Estimated by a model fitted to DFT

[ML-hybrid DFT (HSE06)] wurtzite gallium(III) nitride, vanadium interstitial defect neighboring Ti substituting for Ga (remark: shallow levels aren't counted): transition level above valence band (+3/+2) = 1.38 eV
[estimated HSE06] α-Al2O3, S on the O site beside Be substituting for Al (remark: shallow levels aren't counted): 0/-1 thermodynamic level (from VBM) = 2.43 eV
[ML-predicted HSE06] monoclinic ZrO2, N at an interstitial site adjacent to one Nb atom in place of a host Zr atom (remark: shallow levels aren't counted): transition level above valence band (+3/+2) = 1.75 eV
[estimated HSE06] wurtzite ZnO (P63mc), first-neighbour pair formed by a vacant Zn site and the La_Zn substitutional defect: binding energy for La_Zn(+1) + v_Zn(-2) → La_Zn–v_Zn(-1) = 1.47 eV
[ML-predicted HSE06] ferroelectric orthorhombic HfO2, Mg_Hf substitution paired with a Mo_Hf substitution: complex binding energy, Mg_Hf(-2) + Mo_Hf(0) → Mg_Hf–Mo_Hf(-2) = 0.09 eV
[ML-estimated HSE06] w-AlN, Mn on the Al site beside an Ag_Al substitution (remark: shallow levels aren't counted): ε(+2/+1) referenced to the valence band edge = 0.23 eV
[ML-HSE06] α-quartz SiO2 (P3221), substitutional Re on the Si sublattice beside Li substituting for Si: binding energy for Li_Si(-2) + Re_Si(+1) → Li_Si–Re_Si(-1) = 3.18 eV
[surrogate HSE06] 4H-SiC, complex of a barium atom occupying a silicon site and phosphorus substituting for carbon (remark: shallow levels aren't counted): 0/-1 level, VBM-referenced = 1.57 eV
[estimated HSE06] quartz-type GeO2, strontium in place of one germanium atom paired with interstitial nitrogen: binding energy associated with Sr_Ge(0) + N_i(+2) → Sr_Ge–N_i(+2) = 2.03 eV
[ML-HSE06] In0.5Ga0.5As, with In and Ga in alternate (001) planes (the real alloy is mostly random), Ge on In's site next to Se on As's site (remark: shallow levels aren't counted): transition level for +2/0 relative to the VBM = 0.56 eV
[ML-HSE06] zinc-blende InP, C replacing an In atom beside a B_In substitution: binding energy of the neutral pair = 0.1 eV
[surrogate HSE06] β-Si3N4, complex of Al on the Si site and an As_N substitution: fixed-charge binding energy for Al_Si(0) + As_N(+1) → Al_Si–As_N(+1) = 1.59 eV
[ML-predicted HSE06] 2H-MoS₂, defect pair of interstitial S and a vanadium interstitial (remark: shallow levels aren't counted): ε(+2/+1) − Ev = 0.53 eV
[ML-HSE06] bixbyite In2O3, Ca-on-In substitution with one Ge atom in place of a host In atom as its nearest neighbour (remark: shallow levels aren't counted): ε(+1/0) above the valence band maximum = 0.47 eV
[ML-predicted HSE06] rhombohedral LaAlO3, one Ta atom in place of a host La atom with N at an interstitial site as its nearest neighbour: energy gain upon Ta_La(-1) + N_i(-1) → Ta_La–N_i(-2) = 0.97 eV
[surrogate HSE06] zinc-blende GaAs, extra, interstitial hydrogen atom beside a phosphorus atom occupying a gallium site (remark: shallow levels aren't counted): ε(+1/-1) − E_V = 1.26 eV
[ML-predicted HSE06] crystalline InGaZnO4, with Ga and Zn ordered in rows, single Al atom replacing In next to the Li_Zn substitutional defect (remark: shallow levels aren't counted): thermodynamic 0/-1 level above the valence band = 0.67 eV
[ML-predicted HSE06] diamond-cubic Ge (Fd-3m, #227), substitutional B dopant adjacent to vanadium at an interstitial site (remark: shallow levels aren't counted): (0/+) defect level above the top of the valence band = 0.5 eV
[estimated r2SCAN] WSe2 (P63/mmc), La in interstitial configuration [+3], bulk 2H: migration barrier = 1.72 eV
[ML-HSE06] rock-salt MgO, complex of Be in place of one Mg atom and N at an O site (remark: shallow levels aren't counted): transition level for +4/+3 relative to the VBM = 0.04 eV
[ML-predicted HSE06 hybrid DFT] bixbyite yttria, complex of a Zn substitutional on Y and the vanadium interstitial (remark: shallow levels aren't counted): (2+/1+) double donor level above the valence band = 2.8 eV
[ML-estimated HSE06] zinc-blende AlAs, Sb_Al-Cu_i complex: binding energy of the complex formed via Sb_Al(0) + Cu_i(+1) → Sb_Al–Cu_i(+1) = 0.38 eV
[ML-estimated HSE06] bromellite (BeO), substitutional S on the O site immediately neighbouring the Li-on-Be substitution (remark: shallow levels aren't counted): ε(-1/-3) above the valence band maximum = 9.57 eV
[surrogate r2SCAN] cuprite Cu2O, interstitially diffusing Si in charge state +4: activation energy for migration = 1.39 eV